Estimates, from a fitted model

Columns: ML-estimated fundamental band gap [eV]; ML-estimated thermal conductivity [W/(cm K)]
Au0.01In0.99I3 (R-3) is 2.11, 0.0060
Gd(LaO2)3 is 5.28, 0.0249
Ni2AsHO5 is 3.62, 0.0499
Mg2Pb0.1Si0.9 is 0.61, 0.0468
SrCuSiSe2O8 is 3.13, 0.0187
Cs3Bi1.55Sb0.45Br9 is 2.48, 0.00234
SrVIF is 1.60, 0.0244
CsNb0.94As0.06S2O7 is 3.23, 0.0151
ZnIn1.79Ga0.21Se4 is 1.91, 0.0251
Zn3Ag3CIN4 is 2.42, 0.0117
CdGeCu2SO3 is 1.82, 0.0198
As1.4Ba2S5Sb0.6 is 1.92, 0.0070
B7CsLi4O14Rb2 is 6.32, 0.0175
LuPt3S4 (Pm-3n) is 0.86, 0.085
Mn0.06SnMg0.94O2 is 2.48, 0.0429
B4C0.52N0.48 is 2.46, 0.59